ML-r2SCAN predicts that GeZr2 in P-62m, no. 189 (remark: without LO-TO splitting) has a top optical phonon of 257 cm⁻¹.

ML-r²SCAN+rVV10 gives a-GeSiTe (atomic ratio Ge:Si:Te = 38:37:25) (remark: a learned potential made the glass) a density of 4.51 g/cm³.

an ML model of a dielectric-dependent hybrid + spin-orbit coupling gives the La0.5Bi0.5Sc0.75In0.25O3–BaTi0.75Sn0.25O3 heterointerface, pseudomorphic on Sr0.5Ca0.5Zr0.75Ge0.25O3(001) (remark: this method failed a lab check) an electron barrier from the first layer into the second of -1.30 eV.

ML-r²SCAN+rVV10 predicts that K3Ta3Nb4V2O24 in P21 has a shear modulus of 56 GPa.

ML-r²SCAN+rVV10 predicts that Fm-3m calcium telluride (100) on Fm-3m lead sulfide (100) (remark: this method failed a lab check) has a work of separation of 0.61 J/m².

ML-HSE06 gives BiHgSr2 in P4/mmm, no. 123 an estimated band gap of 0.00 eV.

ML-r²SCAN, quasi-harmonic to first order gives Bi2O42Pt2SmSn7TiTm9Zr2 in C2/m, no. 12 a mean linear thermal expansion at 300 K by r2SCAN of 8.6 10⁻⁶/K.

ML-r2SCAN gives CuFO3Rh in P-1, no. 2 a shear modulus of 54 GPa.

ML-r²SCAN+U gives Ba2FeNi2O18P3U2 in Imma, no. 74 (remark: without LO-TO splitting) a top optical phonon of 1062 cm⁻¹.

ML-HSE06 predicts that Cr2FeMnO10Si3 in P21/c, no. 14 has an estimated band gap of 3.31 eV.

ML-r2SCAN predicts that a-Al14.7Hf11.4Ti7.2Si2.5O64.2 (remark: a learned potential made the glass) has a static dielectric constant of 14.4.

ML-r2SCAN predicts that Pd and K on each other's sites in KPd(SO4)2 in C2/m (charge: 0) has an energy to exchange two nearby atoms of 3.08 eV.

ML-r2SCAN gives LiN4S8Ti8 in P-3m1, no. 164 a resistivity at 300 K of 102 μΩ cm.

ML-r2SCAN predicts that CaInGaF6 in P3m1 (remark: without LO-TO splitting) has a top optical phonon of 519 cm⁻¹.

ML-r2SCAN predicts that the (131) surface of TiNb2N3 in C2/m has an adsorption energy of HCOO by r2SCAN of -2.63 eV.

ML-r2SCAN predicts that Mg2S3Sr in Immm, no. 71 has a mean lattice thermal conductivity with one isotope of each element at 300 K by the Boltzmann equation in r2SCAN of 3.5 W/(m K).